# ML estimates for real and hypothetical materials

With ML-r2SCAN+rVV10, we obtain for the cubic MgAg(111)/rhombohedral MgCN2(01-12) interface (remark: this method failed a lab check) a work of interfacial separation of 0.55 J/m2.

Calculations on the CsCl-type TiRe(100)/4H-CdBr2(0001) [4H polytype] interface with ML-r2SCAN+rVV10 (remark: this method failed a lab check) yield a work of interfacial separation of 0.94 J/m2.